Machine-learning estimates, not calculations

tetragonal Hf3Si2 (100) on a cubic YbHg (110) substrate; surrogate r2SCAN+rVV10; W_sep 2.3 J m⁻²
P6222 NbGe2(10-11) on P42/mnm TaO2(100); surrogate r2SCAN+rVV10; W_sep 1.9 J m⁻²
P-3m1 MgI2(0001) on P-3m1 CaO2H2(0001); surrogate r2SCAN+rVV10; W_sep 0.2 J m⁻²
orthorhombic ZrSi (010) on an orthorhombic Ti3B4 (001) substrate; surrogate r2SCAN+rVV10; W_sep 3 J m⁻²
D022 NbGa3 (112) on a spinel MgSc2S4 (100) substrate; surrogate r2SCAN+rVV10 (remark: this method failed a lab check: work of separation); W_sep 1.2 J m⁻²
cubic ZrRh3 (111) on a trigonal Ta2C (01-11) substrate; surrogate r2SCAN+rVV10; W_sep 4.3 J m⁻²
Im-3m Li(111) on Pm-3m FeNi3(100); surrogate r2SCAN+rVV10; W_sep 2.7 J m⁻²
α-Mg3Sb2 (0001) on a tetragonal MgSiAs2 (100) substrate; surrogate r2SCAN+rVV10; W_sep 1.1 J m⁻²
cubic Pd3Sn (110) on a fcc Pt (100) substrate; surrogate r2SCAN+rVV10; W_sep 3.7 J m⁻²
cubic Nb3Pt (110) on a rhombohedral SrZrN2 (10-14) substrate; surrogate r2SCAN+rVV10 (remark: this method failed a lab check: work of separation); W_sep 2.4 J m⁻²
rhombohedral Pt3Te4 (0001) on an orthorhombic Y3Ge4 (001) substrate; surrogate r2SCAN+rVV10; W_sep 1.1 J m⁻²
orthorhombic NiSi (011) on a body-centered tetragonal In (110) substrate; surrogate r2SCAN+rVV10; W_sep 1.7 J m⁻²
tetragonal Sr4As2O (001) on a tetragonal SmSF (001) substrate; surrogate r2SCAN+rVV10; W_sep 0.6 J m⁻²
I4/mcm Nb5Si3(100) on P-6m2 MoP(10-10); surrogate r2SCAN+rVV10; W_sep 3.6 J m⁻²
Fm-3m Ca(100) on I4/mmm MoSi2(001); surrogate r2SCAN+rVV10; W_sep 2.1 J m⁻²
Pm-3m HfRu(100) on R-3 Mo3Te4(10-11); surrogate r2SCAN+rVV10; W_sep 2.6 J m⁻²
tetragonal Ta2Si (101) on a C40 NbGe2 (10-10) substrate; surrogate r2SCAN+rVV10; W_sep 3.7 J m⁻²
fcc Pb (100) on a hexagonal V2AlC (0001) substrate; surrogate r2SCAN+rVV10; W_sep 2.6 J m⁻²
monoclinic CuAl (11-2) on a hexagonal MoC (10-10) substrate; surrogate r2SCAN+rVV10; W_sep 3.2 J m⁻²
β-FeSi2 (110) on a wurtz-stannite Cu2CdSiS4 (010) substrate; surrogate r2SCAN+rVV10; W_sep 1.2 J m⁻²
fcc Ac (111) on a TiSi2 (001) [Fddd] substrate; surrogate r2SCAN+rVV10; W_sep 2.3 J m⁻²
trigonal Ti3O (0001) on a cubic HfRu (111) substrate; surrogate r2SCAN+rVV10; W_sep 5 J m⁻²
fcc Ag (100) on a body-centered tetragonal In (110) substrate; surrogate r2SCAN+rVV10; W_sep 1.7 J m⁻²
L10 MnPt (001) on a tetragonal Ta2Si (101) substrate; surrogate r2SCAN+rVV10; W_sep 4 J m⁻²